Surrogate-model predictions

| crystal | case | theory | result |
|---|---|---|---|
| wurtzite GaN | S replacing a N atom paired with a Fe atom at an interstitial site | ML-predicted HSE06 | fixed-charge binding energy (q = +2) -0.7 eV |
| ferroelectric orthorhombic HfO2 | Nb substituting for Hf as a nearest neighbour of one C atom in place of a host O atom | ML-HSE06 | binding energy with pair and constituents neutral 2.04 eV |
| 4H-SiC | P_Si-Be_i complex | ML-predicted HSE06 | charge-neutral pair binding energy 0.29 eV |
| β-Ga2O3 | 1NN complex of the K_i defect with Be occupying one Ga site | ML-estimated HSE06 | fixed-charge binding energy for Be_Ga(0) + K_i(+1) → Be_Ga–K_i(+1) 0.54 eV |
| cubic BN | O_N-Cl_i pair | ML-predicted HSE06 | binding energy associated with O_N(+1) + Cl_i(+1) → O_N–Cl_i(+2) -0.72 eV |